Approximate values from a learned model for materials that may not exist:

crystal  space group  theory  predicted E_g [eV]
Mg3W2N6  C2/m, No. 12  ML-r2SCAN  1.65
MgLa2Cu6  P6/mmm, No. 191  ML-r2SCAN  0.00